Estimated by a model fitted to DFT

ML-estimated DFT-HSE06 run on wurtzite BeO (space group P63mc), N on O's site next to interstitial F finished: complex binding energy ((N_O–Fᵢ)⁰ from N_O⁰ + Fᵢ⁰, energy cost of separating the pair) = 2.39 eV
estimated DFT-HSE06 run on monoclinic ZrO₂ (space group P2₁/c, No. 14), complex of Sr at the Zr position and P at the Zr position (Sr_Zr–P_Zr) finished: complex binding energy ((P_Zr–Sr_Zr)⁻ from P_Zr⁺ + Sr_Zr²⁻, energy cost of separating the pair) = 1.19 eV
ML-DFT-HSE06 run on β-SiC, complex of P at the C position and Al at the Si position (P_C–Al_Si) finished: complex binding energy (EF at midgap, energy cost of separating the pair) = 0.52 eV
surrogate DFT-HSE06 run on zinc-blende GaSb, complex of Be in an interstitial position and Sn at the Ga position (Beᵢ–Sn_Ga) finished: complex binding energy (EF at midgap, energy cost of separating the pair) = 0.13 eV